ML-r²SCAN+rVV10 shifted to the HSE06 gap predicts that the cesium lithium silver fluoride CsLiAgF$_{3}$ (Cmcm) has a birefringence in the long-wavelength limit of 0.021.
ML-r²SCAN+rVV10 shifted to the HSE06 gap predicts that the sodium thallium osmium iodide NaTlOsI$_{6}$ (C2) has a birefringence in the long-wavelength limit of 0.23.
ML-r²SCAN+U shifted to the HSE06 gap predicts that the cesium manganese fluoride Cs$_{2}$MnF$_{5}$ (P4/mmm) has a birefringence in the long-wavelength limit of 0.05.
ML-r²SCAN+rVV10 shifted to the HSE06 gap gives the barium calcium sulfide BaCaS$_{2}$ (R$\bar{3}$m) a birefringence in the long-wavelength limit of 0.014.
ML-r²SCAN+U shifted to the HSE06 gap predicts that the copper cobalt vanadium oxide CuCoV$_{4}$O$_{12}$ (C2) has a birefringence in the long-wavelength limit of 0.13.
ML-r²SCAN shifted to the HSE06 gap predicts that the strontium arsenide Sr$_{3}$As$_{2}$ (Cmcm) has a birefringence in the long-wavelength limit of 0.08.
ML-r²SCAN+rVV10 shifted to the HSE06 gap gives Na9Ac2YGa6Te18 (P4/m) a birefringence in the long-wavelength limit of 0.08.
ML-r²SCAN shifted to the HSE06 gap gives the potassium bismuth tin oxide K$_{3}$Bi$_{3}$SnO$_{8}$ (R$\bar{3}$m) a birefringence in the long-wavelength limit of 0.18.
ML-r²SCAN+U+rVV10 shifted to the HSE06 gap gives the rubidium lead chromium chloride RbPbCrCl$_{6}$ (P$\bar{3}$1c) a birefringence in the long-wavelength limit of 0.06.
ML-r²SCAN shifted to the HSE06 gap gives Ag2Zn3O4 (R-3m) a birefringence in the long-wavelength limit of 0.07.
ML-r²SCAN shifted to the HSE06 gap gives CuGeIrSe$_{4}$ (Imma) a birefringence in the long-wavelength limit of 0.07.
ML-r²SCAN+rVV10 shifted to the HSE06 gap predicts that KLiCuTaS$_{4}$ (Ama2) has a birefringence in the long-wavelength limit of 0.12.
ML-r²SCAN+rVV10 shifted to the HSE06 gap predicts that the cesium zinc chloride Cs$_{3}$ZnCl$_{5}$ (Pnma) has a birefringence in the long-wavelength limit of 0.008.
ML-r²SCAN shifted to the HSE06 gap gives the barium magnesium ruthenium fluoride BaMg$_{5}$Ru$_{3}$F$_{24}$ (R$\bar{3}$m) a birefringence in the long-wavelength limit of 0.023.
ML-r²SCAN shifted to the HSE06 gap predicts that K$_{4}$Th$_{3}$Tl$_{2}$Ag$_{6}$S$_{12}$ (P2/c) has a birefringence in the long-wavelength limit of 0.08.
ML-r²SCAN+U shifted to the HSE06 gap predicts that the cobalt lead fluoride CoPbF$_{6}$ (R$\bar{3}$) has a birefringence in the long-wavelength limit of 0.03.
ML-r²SCAN shifted to the HSE06 gap gives the rubidium beryllium lanthanum oxide Rb$_{3}$BeLa$_{5}$O$_{10}$ (P2$_{1}$/c) a birefringence in the long-wavelength limit of 0.026.
ML-r²SCAN+U shifted to the HSE06 gap gives MnLa2F8 (Cm) a birefringence in the long-wavelength limit of 0.019.
ML-r²SCAN shifted to the HSE06 gap gives PmBSe$_{3}$ (P2$_{1}$/c) a birefringence in the long-wavelength limit of 0.18.
ML-r²SCAN shifted to the HSE06 gap predicts that Li6UO6 (P3m1) has a birefringence in the long-wavelength limit of 0.03.
ML-r²SCAN+rVV10 shifted to the HSE06 gap gives AgCdBr3 (C2/m) a birefringence in the long-wavelength limit of 0.05.
ML-r²SCAN shifted to the HSE06 gap gives Zn$_{6}$TeO$_{3}$F$_{4}$ (R$\bar{3}$) a birefringence in the long-wavelength limit of 0.04.
ML-r²SCAN shifted to the HSE06 gap gives the cesium yttrium plutonium sulfide Cs$_{2}$YPu$_{3}$S$_{12}$ (R$\bar{3}$m) a birefringence in the long-wavelength limit of 0.3.
ML-r²SCAN shifted to the HSE06 gap predicts that Y$_{2}$NHTe (I$\bar{4}$m2) has a birefringence in the long-wavelength limit of 0.08.